Approximate values from a learned model for possibly hypothetical materials (not first-principles results)

Compound	Space group	Functional	Enthalpy of formation [eV/atom]
C4 Nb3 Y1	#65	ML-DFT (PBEsol)	-0.55
Ag3 Ga1 Sr4	#25	ML-r2SCAN meta-GGA	-0.30
Al1 Te5 Y6	#12	ML-r2SCAN+rVV10	-1.43
Ir1 Rh1 Zn2	#8	ML-r2SCAN meta-GGA	-0.29
Ba1 Cs2 H6 Sr1	#14	ML-r2SCAN meta-GGA	-0.45
Co1 Fe1 O9 Pd3	#43	ML-r2SCAN meta-GGA	-0.83
Ba5 La1 Se4	#87	ML-r2SCAN+rVV10	-1.92
Cd1 F6 Te1	#166	ML-r2SCAN meta-GGA	-2.20